Estimates, from a fitted model

# ML-estimated polycrystalline Young's modulus [GPa]; ML-estimated thermal conductivity κ [W/(m K)]; ML-estimated Debye temperature [K]; ML-estimated average volume per atom [Å³]
Ti0.54Nb0.22Co0.24C0.25Si0.75 277, 13.2, 553, 13.12
Sc2O3C2N3 99, 8.7, 485, 11.80
Al0.8Co6.32Rh0.264W0.616 236, 18.2, 431, 11.68
Pt0.09Rh0.91 334, 91, 424, 13.93
Gd2NbSiBO9 168, 1.81, 475, 11.74
TiV2O7 95, 3.94, 435, 15.24
Zr0.7V2.3Si 234, 14.3, 486, 14.91
Ba9Si6GeSe22 41.8, 0.66, 196, 29.3
Lu3Rh5O12 (Ia-3d) 195, 7.0, 410, 11.47
Zr0.82Hf0.18C0.87 383, 28.4, 630, 13.56
CSi2 310, 113, 930, 12.48
Zn0.9V0.1C 155, 6.5, 472, 11.71
Zr2CuNiSb2 166, 13.0, 333, 18.39
Fe23Rh6 182, 39.6, 379, 12.67
Hf1.48Ni2Sn1.52 188, 11.1, 318, 16.83